| formula | theory | remark | W_sep [J m-2] |
|---|---|---|---|
| bilayer of TiTaS4 | ML-r²SCAN+rVV10 | this method failed a lab check | 0.34 |